Estimates, from a fitted model

# ML-estimated Debye temperature [K]; ML-estimated volume per atom [Å³]; ML-estimated bulk modulus [gigapascals]
GdReAl4 is 371, 17.81, 110
SrSnCu is 242, 26.1, 48
CaPtSb is 243, 22.5, 90
Co₀.₆Pt₁.₄ is 292, 13.97, 250
LiPd₂As₂ is 238, 16.71, 100
TiMoTa is 317, 16.91, 190
Ba0.98Sr0.02PtSi3 is 354, 19.59, 90
ZrTiNbN3 [Fm-3m] is 663, 10.79, 270